Estimates, from a fitted model

For each compound: ML-estimated melting point [K]; ML-estimated bulk modulus [GPa]; ML-estimated Young modulus [GPa]; ML-estimated formation energy [eV/atom]; ML-estimated atomic volume [Å³]
Ca0.4Sr0.6F2 [No. 225] is 1580 72 90 -4.22 15.23
BaLa2 is 1060 17.0 25 -0.02 45.9
ordered Ga3Sb2.5As2.5 is 870 56 80 -0.22 25.3
CoZnZr is 1372 124 150 -0.36 15.68
Cd4H4N is 530 34.6 46 0.02 13.98
OsRb2I6 is 720 13.0 14 -0.77 39.5
dimolybdenum phosphide (Mo2P) is 2115 248 300 -0.45 14.11
beryllium ferrite (BeFe2O4) is 1678 194 220 -2.08 9.59
yttrium(III) selenide (Y2Se3) is 1883 55 66 -2.14 27.8
AgAl2 is 936 100 90 -0.06 16.88
ZrSb is 1982 95 140 -0.90 23.9
Nb9K2P2Br3O27 is 1433 77 110 -2.66 15.23
AlMg3 is 883 43.6 56 -0.03 21.2
BiCrBe2Rb2Te6 is 1043 24.1 33 -0.59 31.1
Ba2Tl5Sb3O14 is 1312 67 75 -1.64 16.46
DySBr is 1531 26.6 41 -2.29 28.7
ErCo4Sn is 1543 140 140 -0.29 14.68
Ta2SiO7 [C2/m] is 1909 147 220 -3.04 12.92
WSr3S6 is 1551 48.3 53 -1.65 25.0
Tl3Sb2Br9 is 634 16.5 20 -0.77 33.9
La4EuO7 [No. 31] is 2298 110 130 -3.67 16.89
As2Pd5 is 1193 151 75 -0.41 15.18
Tl9SbSe6 is 720 23.2 26 -0.34 29.4
Cs3BiBr6 is 865 11.4 15 -1.55 42.3